Machine-learning estimates (not calculations):

compound & method & density [g/cm³] \\
\hline
amorphous Al47Si39Y14 oxynitride with 5% N & an ML model of a learned potential & 3.01 \\
amorphous arsenic-tellurium-selenium (21 at.% As, 73 at.% Te and 6 at.% Se) & an ML model of a learned potential & 5.55 \\
a-Si$_{29.6}$La$_{6.9}$O$_{51.4}$N$_{12.1}$ & an ML model of a learned potential & 3.28 \\
amorphous Si79Sc17Mg4 oxide & an ML model of a learned potential & 2.39 \\
amorphous Fe86Si14 oxide & an ML model of a learned potential & 3.90 \\
a-Si$_{0.78}$Y$_{0.17}$Ta$_{0.05}$O$_{1.94}$ & an ML model of a learned potential & 2.91 \\
a-Al$_{16.2}$Ta$_9$Si$_{7.9}$Ti$_{1.4}$O$_{65.5}$ & an ML model of a learned potential & 4.05 \\
amorphous Si56Al44 oxynitride with 27% N & an ML model of a learned potential & 2.71 \\
amorphous Ge19Si9Se55Te17 & an ML model of a learned potential & 4.03 \\
amorphous germanium-arsenic-tellurium-selenium (26 at.% Ge, 23 at.% As, 44 at.% Te and 7 at.% Se) & an ML model of a learned potential & 5.08 \\
a-Si$_{22.4}$Ta$_{9.5}$Y$_{4.8}$O$_{38.6}$N$_{24.7}$ & an ML model of a learned potential & 4.63 \\
a-Si$_{26.7}$Al$_{4.9}$La$_{3.1}$O$_{65.3}$ & an ML model of a learned potential & 2.62 \\
a-Y$_{20.8}$Si$_{11}$Al$_6$O$_{62.2}$ & an ML model of a learned potential & 4.13 \\
amorphous germanium-arsenic-tellurium (15 at.% Ge, 23 at.% As and 62 at.% Te) & an ML model of a learned potential & 5.26 \\
a-Si$_{20.2}$Ti$_{15.8}$O$_{48}$N$_{16}$ & an ML model of a learned potential & 3.16 \\
a-SiAlO$_{x}$N$_{y}$ (Si:Al = 73:27, O:N = 67:33) & an ML model of a learned potential & 2.67 \\
a-Si$_{24.4}$Sr$_{12}$Sc$_5$O$_{39.3}$N$_{19.3}$ & an ML model of a learned potential & 3.39 \\
a-Si$_{21.6}$Mg$_{10.1}$Ta$_{4.3}$O$_{64}$ & an ML model of a learned potential & 3.16 \\
a-Si$_{24.7}$Al$_{10.4}$Sc$_{3.5}$O$_{43.6}$N$_{17.8}$ & an ML model of a learned potential & 2.75 \\
amorphous antimony-selenium-sulfur (18 at.% Sb, 21 at.% Se and 61 at.% S) & an ML model of a learned potential & 3.44 \\
amorphous As38S52Si10 & an ML model of a learned potential & 2.79 \\
amorphous As22Si8S57Te13 & an ML model of a learned potential & 3.04 \\
amorphous Al41Si39Sc20 oxide & an ML model of a learned potential & 2.75 \\
amorphous gallium-arsenic-tellurium-sulfur (42 at.% Ga, 19 at.% As, 4 at.% Te and 35 at.% S) & an ML model of a learned potential & 4.02 \\